ML-DFT-r2SCAN gives GdPdAl in P-62m a plasma frequency ωp of 3.4 eV.
ML-r²SCAN+rVV10 with HSE06 band edges predicts that La on Zn's site in Zn4TeSe3 in R3m (in the growth that favours it most) (remark: further charges may be stable) has a formation energy (EF = Eg/2) of 1.7 eV.
ML-r²SCAN+rVV10 predicts that KBr(100)/Ag2BaSnS4(010) (remark: this method failed a lab check) has a work of separation W_sep of 0.2 J/m^2.
ML-DFT-HSE06 predicts that the Br_{Se} defect in GeIrSe in P21 (remark: further charges may be stable) has an E(0/+1) - E_VBM of 0.8 eV.
ML-DFT-r2SCAN gives Nb2SrSi4O14 in Pc an electron effective mass of 6 mₑ.
ML-r²SCAN+rVV10 with HSE06 band edges gives a film of Na(110) on Ag2MoO4(111) (remark: this method failed a lab check) a ΦBn of 1.0 eV.
ML-DFT-r2SCAN gives YSc6Tl7Sb2Au2 in R-3m a plasma frequency ωp of 2.4 eV.
ML-DFT-r2SCAN predicts that the (011) surface of Li2C2 in Cmce has a surface formation energy of 0.4 J/m^2.
ML-DFT-HSE06 predicts that Bi2GdO4I in P4/mmm has a predicted band-gap energy of 2.1 eV.
ML-r²SCAN+U gives NiZnMgF6 in P-31c a shear modulus G of 48 GPa.
ML-r²SCAN+rVV10 with HSE06 band edges predicts that P63mc BeO(11-20) on I-42d CuGaS2(110) has a VBO (film relative to the substrate) of -3.4 eV.
ML-HSE06 with spin–orbit coupling gives the junction between MgS and GaAs1−xPx (x = 0.5625) on a (110) Ge substrate (remark: this method failed a lab check) a CBO (second layer relative to the first layer) of -0.4 eV.